Surrogate-model predictions

With ML-HSE06, we obtain for Ta replacing a Zr atom paired with Ti substituting for Zr in monoclinic ZrO2 a charge-neutral pair binding energy of 1.14 eV.
Calculations on one Re atom in place of a host Hf atom next to an interstitial C atom in monoclinic HfO2 with ML-estimated HSE06 yield a E_B (neutral) of 1.64 eV.
With ML-HSE06, we obtain for the C_N-La_Ga complex in wurtzite GaN (space group P63mc) a charge-neutral pair binding energy of 0.41 eV.
With surrogate HSE06, we obtain for a V_O vacancy next to a Cl_i interstitial in bixbyite In2O3 (space group Ia-3) a pair binding energy (v_O(+1) + Cl_i(+1) → v_O–Cl_i(+2)) of 0.09 eV.